This document contains no calculations or measurements, only machine-learned estimates of what each named method would give. Some random noise has been added.

For a system consisting of As on Te's site next to interstitial Ag in zinc-blende CdTe (F-43m), the surrogate DFT-HSE06 Eb (neutral pair from neutral constituents, energy released on pairing) is 1.22 eV.
For a system consisting of Ga at a site normally held by Si at the junction of EuSi2 and Si(001) (remark: an idealized interface), the surrogate DFT-r2SCAN interface segregation energy (lowest-energy interface site minus semiconductor bulk site) is about -1.2 eV.
Note that the surrogate DFT-r2SCAN relaxed work of separation for a film of Sr(001) on BaO-terminated cubic perovskite-type BaZrO3(001) with 8.9 Cl atoms per square nanometre at the interface (remark: not checked against measurements) is 0.30 J/m².
Question: For Os(0001) on wurtzite-type ZnO(10-10) with 11.9 C atoms per square nanometre where the two meet (remark: this method failed a lab check: a work of adhesion's change between two substrates), what is the relaxed work of adhesion in surrogate r²SCAN+rVV10? Answer: about 1.7 J/m².
In surrogate r²SCAN+rVV10, the relaxed separation work (lower of the values for leaving the impurity on the film or on the substrate) associated with anti-CdI2-type Ta2C(01-11) covered first with 9.2 atoms/nm² of N and then with Cr(110) (remark: this method has passed no lab check, and failed one on pairs that react) is about 2.9 J/m².
For the TeV complex in diamond-cubic Ge after capturing the Pd interstitial (remark: all defects neutral), the binding energy of the added interstitial expected from surrogate DFT-HSE06 is about 2.5 eV.
Using surrogate DFT-HSE06, we find that the pairing energy (neutral pair from neutral constituents, positive if bound) for a defect pair of a substitutional W impurity at the Sn site and a substitutional Sr impurity at the Sn site in α-tin(II) oxide is about 0.4 eV.
In surrogate DFT-HSE06, the pairing energy (positive if bound) for neutral defects associated with a nearest-neighbor W$_{\mathrm{i}}$–Li$_{\mathrm{Sn}}$ pair in α-OSn (P4/nmm) is 1.1 eV.
In this work, the binding energy (positive = bound) for neutral pair from neutral constituents for the F_Ge–Ru_i center in Ge at the surrogate DFT-HSE06 level is about 2.2 eV.
The predicted relaxed separation work (lower of the values for leaving the impurity on the film or on the substrate) for the Tl(0001)-on-FeSi-type CoSi(001) interface carrying Zr at a dose of 1.1e15 cm^-2 (remark: this method has passed no lab check, and failed one on pairs that react), using surrogate r²SCAN+rVV10, is 1.93 J/m².
What does surrogate DFT-r2SCAN give for the relaxed work of separation (cost per unit area of detaching the film, with the impurity on the more favourable face) of Pt(001) deposited over F at an areal density of 12.4 nm^-2 on X1 oxyorthosilicate-type La2SiO5(100) (remark: not checked against measurements)? about 1.0 J/m².
Our surrogate DFT-HSE06 estimate of the pair binding energy (positive = bound) for neutral defects for the Zr(Ge)-Wᵢ associate in zinc-blende SiGe (compositionally ordered alloy) is about 0.9 eV.
If surrogate DFT-HSE06 is used for a Pd–S defect pair (Pd_Ga–S_As) in CuAu-I ordered GaInAs2 (modeled as an ordered alloy), the resulting E_bind (neutral pair from neutral constituents, positive means attraction) is 0.5 eV.
